* SrSnO$_3$/Sr$_{0.5}$Ca$_{0.5}$HfO$_3$ heterojunction (substrate: Ba$_{0.5}$Ca$_{0.5}$HfO$_3$(001)): an ML model of a dielectric-dependent hybrid with spin–orbit coupling (remark: this method failed a lab check) valence-band offset (SrSnO$_3$ minus Sr$_{0.5}$Ca$_{0.5}$HfO$_3$) -0.1 eV
* Sr0.5Ca0.5TiO3/PbHf0.25Sn0.75O3 on AgNbO3(001): an ML model of a dielectric-dependent hybrid with spin–orbit coupling (remark: this method failed a lab check) valence-band offset (Sr$_{0.5}$Ca$_{0.5}$TiO$_3$ minus PbHf$_{0.25}$Sn$_{0.75}$O$_3$) -0.5 eV
* La0.5Y0.5Al0.5Sc0.5O3/SrSnO3 on BiAl0.75Sc0.25O3(001): an ML model of a dielectric-dependent hybrid with spin–orbit coupling (remark: this method failed a lab check) valence-band offset (La$_{0.5}$Y$_{0.5}$Al$_{0.5}$Sc$_{0.5}$O$_3$ minus SrSnO$_3$) 0.7 eV
* SrZr0.5Ti0.5O3/SrTiO3 on LaAl0.5Sc0.5O3(001): an ML model of a dielectric-dependent hybrid with spin–orbit coupling (remark: this method failed a lab check) valence-band offset (SrZr$_{0.5}$Ti$_{0.5}$O$_3$ minus SrTiO$_3$) -0.5 eV
* β-Al1.25In0.25Ga0.5O3/β-Al0.5Ga1.5O3 on β-Al0.25Ga1.75O3(001): an ML model of a dielectric-dependent hybrid with spin–orbit coupling (remark: this method failed a lab check) valence-band offset (β-Al$_{1.25}$In$_{0.25}$Ga$_{0.5}$O$_3$ minus β-Al$_{0.5}$Ga$_{1.5}$O$_3$) -0.2 eV
* β-Al$_{0.5}$Ga$_{1.5}$O$_3$/β-AlIn$_{0.5}$Ga$_{0.5}$O$_3$ heterojunction (substrate: β-AlGaO$_3$($\bar{2}$01)): an ML model of a dielectric-dependent hybrid with spin–orbit coupling (remark: this method failed a lab check) valence-band offset (β-Al$_{0.5}$Ga$_{1.5}$O$_3$ minus β-AlIn$_{0.5}$Ga$_{0.5}$O$_3$) -0.3 eV
* BaSnO$_3$/PbHfO$_3$ heterojunction (substrate: BiSc$_{0.25}$In$_{0.75}$O$_3$(001)): an ML model of a dielectric-dependent hybrid with spin–orbit coupling (remark: this method failed a lab check) valence-band offset (BaSnO$_3$ minus PbHfO$_3$) -1.3 eV
* β-Al0.25In0.25Ga1.5O3/β-In0.25Ga1.75O3 on β-Al0.75Ga1.25O3(010): an ML model of a dielectric-dependent hybrid with spin–orbit coupling (remark: this method failed a lab check) valence-band offset (β-Al$_{0.25}$In$_{0.25}$Ga$_{1.5}$O$_3$ minus β-In$_{0.25}$Ga$_{1.75}$O$_3$) 0.1 eV
* β-Ga$_2$O$_3$/β-Lu$_{1.25}$In$_{0.25}$Ga$_{0.5}$O$_3$ heterojunction (substrate: β-Al$_{0.75}$In$_{0.25}$GaO$_3$(001)): an ML model of a dielectric-dependent hybrid with spin–orbit coupling (remark: this method failed a lab check) valence-band offset (β-Ga$_2$O$_3$ minus β-Lu$_{1.25}$In$_{0.25}$Ga$_{0.5}$O$_3$) -0.5 eV
* LaScO$_3$/Y$_{0.5}$Bi$_{0.5}$ScO$_3$ heterojunction (substrate: NdScO$_3$(001)): an ML model of a dielectric-dependent hybrid with spin–orbit coupling (remark: this method failed a lab check) valence-band offset (LaScO$_3$ minus Y$_{0.5}$Bi$_{0.5}$ScO$_3$) -0.9 eV
* Sr$_{0.5}$Ca$_{0.5}$Hf$_{0.25}$Sn$_{0.75}$O$_3$/LaLuO$_3$ heterojunction (substrate: Sr$_{0.5}$Ca$_{0.5}$ZrO$_3$(001)): an ML model of a dielectric-dependent hybrid with spin–orbit coupling (remark: this method failed a lab check) valence-band offset (Sr$_{0.5}$Ca$_{0.5}$Hf$_{0.25}$Sn$_{0.75}$O$_3$ minus LaLuO$_3$) -1.1 eV
* β-Al0.5In0.25Ga1.25O3/β-Al1.25Ga0.75O3 on β-Ga2O3(−201): an ML model of a dielectric-dependent hybrid with spin–orbit coupling (remark: this method failed a lab check) valence-band offset (β-Al$_{0.5}$In$_{0.25}$Ga$_{1.25}$O$_3$ minus β-Al$_{1.25}$Ga$_{0.75}$O$_3$) 0.4 eV
* K$_{0.5}$Ag$_{0.5}$Ta$_{0.75}$Nb$_{0.25}$O$_3$/LaSc$_{0.75}$In$_{0.25}$O$_3$ heterojunction (substrate: SrTiO$_3$(001)): an ML model of a dielectric-dependent hybrid with spin–orbit coupling (remark: this method failed a lab check) valence-band offset (K$_{0.5}$Ag$_{0.5}$Ta$_{0.75}$Nb$_{0.25}$O$_3$ minus LaSc$_{0.75}$In$_{0.25}$O$_3$) 0.3 eV
* SrZr0.75Sn0.25O3/LaGa0.75Sc0.25O3 on YInO3(001): an ML model of a dielectric-dependent hybrid with spin–orbit coupling (remark: this method failed a lab check) valence-band offset (SrZr$_{0.75}$Sn$_{0.25}$O$_3$ minus LaGa$_{0.75}$Sc$_{0.25}$O$_3$) -0.6 eV
* PbTiO$_3$/Ba$_{0.5}$Sr$_{0.5}$TiO$_3$ heterojunction (substrate: CaSnO$_3$(001)): an ML model of a dielectric-dependent hybrid with spin–orbit coupling (remark: this method failed a lab check) valence-band offset (PbTiO$_3$ minus Ba$_{0.5}$Sr$_{0.5}$TiO$_3$) 0.9 eV
* KTa$_{0.25}$Nb$_{0.75}$O$_3$/K$_{0.5}$Ag$_{0.5}$SbO$_3$ heterojunction (substrate: NaTa$_{0.75}$Nb$_{0.25}$O$_3$(001)): an ML model of a dielectric-dependent hybrid with spin–orbit coupling (remark: this method failed a lab check) valence-band offset (KTa$_{0.25}$Nb$_{0.75}$O$_3$ minus K$_{0.5}$Ag$_{0.5}$SbO$_3$) -0.6 eV